Machine-learning estimates, not calculations

monoclinic HfO2, As_Hf-La_Hf complex by estimated HSE06 -> energy gain upon As_Hf(+1) + La_Hf(0) → As_Hf–La_Hf(+1) 0.81 eV